Calculated results with some random noise added

monoclinic HfO₂, Al substitutional on Hf neighboring an Al substitutional on Hf by approximate HSE06 → transition level above valence band (0/-2) 1.61 eV
α-Al2O3 (R-3c), C on Al's site next to interstitial O by approximate HSE06 → transition level above valence band (-1/-3) 5.3 eV
rutile GeO2 (P42/mnm), N on O's site next to N on O's site by approximate HSE06 (remark: the host may rearrange around N_O–N_O(+4)) → transition level above valence band (+4/+3) 0.34 eV
zinc-blende GaP (F-43m), Cd on Ga's site next to a vacancy of Ga by approximate HSE06 (remark: Cd_Ga–v_Ga can rearrange into a lower defect) → transition level above valence band (-3/-4) 1.72 eV
HfZrO4 (Pc), Sc on Hf's site next to Si on Hf's site, an ordered alloy by approximate HSE06 → transition level above valence band (0/-1) 1.25 eV
AlN, Zr substitutional on Al neighboring a Hf substitutional on Al by approximate HSE06 → transition level above valence band (+1/0) 4.43 eV
InP, P monovacancy neighboring a Mg substitutional on In by approximate HSE06 → transition level above valence band (+2/0) 0.72 eV
A-type La₂O₃, H at an interstitial site neighboring a N substitutional on O by approximate HSE06 (remark: N_O–H_i(+5) may not be converged; the host may rearrange around N_O–H_i(+2)) → transition level above valence band (+5/+2) 1.92 eV
beta-Si3N4 (P63/m), Al on Si's site next to Hf on Si's site by approximate HSE06 → transition level above valence band (0/-1) 0.48 eV
m-ZrO₂, O monovacancy neighboring an O monovacancy by approximate HSE06 → transition level above valence band (+1/0) 4.15 eV
monoclinic Ga₂O₃, O monovacancy neighboring a Zn substitutional on Ga by approximate HSE06 → transition level above valence band (+1/-1) 3.18 eV
α-quartz SiO₂ (P3₂21), O interstitial neighboring a Sn substitutional on Si by approximate HSE06 (remark: the host may rearrange around Sn_Si–O_i(-1)) → transition level above valence band (-1/-2) 4.05 eV
4H-SiC (P63mc), vacancy of C next to interstitial H by approximate HSE06 → transition level above valence band (0/-1) 3.13 eV
rhombohedral AlLaO₃ (R3̄c), Mg substitutional on Al neighboring a Mg substitutional on Al by approximate HSE06 (remark: the host may rearrange around Mg_Al–Mg_Al(0)) → transition level above valence band (0/-2) 0.97 eV
cubic Y2O3 (Ia-3), Zr on Y's site next to a vacancy of Y by approximate HSE06 (remark: at or just beyond a band edge in HSE06) → transition level above valence band (-2/-3) 5.69 eV
anatase TiO₂ (I4₁/amd), Y substitutional on Ti neighboring an Al substitutional on Ti by approximate HSE06 → transition level above valence band (0/-2) 1.1 eV
wurtzite ZnO (P63mc), Zn vacancy by approximate HSE06 → transition level above valence band (-1/-2) 1.21 eV
diamond cubic Si (Fd-3m), Au on Si's site next to C on Si's site by approximate HSE06 → transition level above valence band (+1/0) -0.33 eV
ZnGaInO₄ (P2/m), F at an interstitial site neighboring a Mg substitutional on Zn, ordered arrangement of the alloy atoms by approximate HSE06 (remark: Mg_Zn–F_i(+1) can rearrange into a lower defect; Mg_Zn–F_i can rearrange into a lower defect; the host may rearrange around Mg_Zn–F_i(+1)) → transition level above valence band (+1/0) -0.11 eV
2H-WSe₂, W monovacancy neighboring a Mo substitutional on W by approximate HSE06 → transition level above valence band (-2/-3) 1.66 eV
cubic Sc₂O₃ (Ia3̄), Sc monovacancy neighboring a N substitutional on O by approximate HSE06 → transition level above valence band (+1/0) 2.85 eV
GaN, Ca substitutional on Ga neighboring an As substitutional on N by approximate HSE06 (remark: As_N–Ca_Ga can rearrange into a lower defect) → transition level above valence band (+3/+2) 0.57 eV
rutile SnO2 (P42/mnm), F on O's site next to N on O's site by approximate HSE06 → transition level above valence band (+1/0) 1.76 eV
cubic BAs (F-43m), Si on B's site next to a vacancy of B by approximate HSE06 → transition level above valence band (-1/-2) 1.18 eV
GaAs, Si substitutional on As neighboring an O substitutional on As by approximate HSE06 (remark: the host may rearrange around O_As–Si_As(-2)) → transition level above valence band (0/-2) 1.22 eV
zinc-blende ZnSe (F-43m), Al on Zn's site next to a vacancy of Zn by approximate HSE06 (remark: the host may rearrange around Al_Zn–v_Zn(+1)) → transition level above valence band (+1/0) 0.23 eV